Please note that all values here are machine-learned estimates of the indicated method's results, not actual calculations or measurements. Some random noise has been added.

Note that the ML-HSE06 pair dissociation energy (energy needed to split the neutral pair into isolated neutral defects) for a vacant P site paired with one Ga atom in place of a host In atom at nearest-neighbour distance in InP is 0.6 eV.
Question: For the first-neighbour pair formed by substitutional Si on the Zn site and one Au atom in place of a host Ga atom in InGaZnO4 (remark: all defects neutral), what is the defect-defect binding energy in ML-HSE06? Answer: about 2.79 eV.
For a pair of adjacent defects in cuprite Cu2O comprising interstitial Pd and the Na_i defect, ML-HSE06 gives the neutral-state binding energy as about 1.4 eV.
Estimated neutral complex binding energy for an added O atom on top of the layer immediately neighbouring an added Ti atom on top of the layer in monolayer WS2 (ML-HSE06): 4.80 eV.
The ML-HSE06 pair binding strength (energy by which the neutral pair lies below its separate neutral constituents) for a defect pair in zinc-blende ZnSe with substitutional Pd on the Zn site next to substitutional Mn on the Zn site is 1.2 eV.
The ML-HSE06 value of the pair binding energy (neutral charge states, negative if unbound) for a defect pair in θ-Al2O3 with Ni at an interstitial site next to the C_O substitutional defect is 3.9 eV.
The predicted pair binding strength (energy by which the neutral pair lies below its separate neutral constituents) for the H interstitial and one W atom in an interstitial position on neighbouring sites in CdTe, using ML-HSE06, is about 2.31 eV.
Evaluating the pairwise binding energy for the 1NN complex of an interstitial Cl atom with a single P atom replacing Ce in fluorite CeO2 (remark: all defects neutral) with ML-HSE06 gives about 4.1 eV.
The table lists the ML-HSE06 pairing energy (isolated neutral defects minus neutral pair, positive if bound) for a complex of an interstitial O atom and the Si_Zn substitutional defect at nearest-neighbour separation in zinc-blende ZnSe as 3.49 eV.
The value we adopt for the ML-HSE06 defect-pair binding energy (all species neutral, positive for attraction) of the first-neighbour pair formed by Ta substituting for Zn and Sb at a site normally held by S in zinc-blende ZnS is 3.87 eV.
Applied to Sc occupying one Al site with the S_i defect as its nearest neighbour in α-Al2O3, ML-HSE06 gives the pair binding strength (energy by which the neutral pair lies below its separate neutral constituents) as 1.24 eV.
Our ML-HSE06 estimate of the defect-pair binding energy for rutile GeO2 with an extra S atom between lattice sites sitting right next to one H atom in place of a host O atom (remark: all defects neutral) is 4.0 eV.
For reference, the ML-HSE06 binding energy (neutral pair relative to its separate neutral parts, positive if bound) for the nearest-neighbour pair of the Ag_i defect and the As-on-Ge substitution in GeO2 (P42/mnm) is about 0.39 eV.
The predicted defect-defect binding energy for zinc-blende ZnS containing the Cl_S substitutional defect and the S vacancy as nearest neighbours (remark: all defects neutral), using ML-HSE06, is 1.5 eV.
Here the defect-defect binding energy for one S atom in an interstitial position paired with P occupying one O site at nearest-neighbour distance in SnO2 (remark: all defects neutral) is given by ML-HSE06 as 3.2 eV.
For the nearest-neighbour configuration of N at an interstitial site and a vacancy left by a missing As atom in BAs (F-43m), the neutral-pair binding energy expected from ML-HSE06 is 4.8 eV.
Entry for a defect pair in AlN (P63mc) with the Co_i defect next to C occupying one Al site: ML-HSE06 complex binding energy (sum of the two neutral formation energies minus that of the neutral pair) = about 3.1 eV.
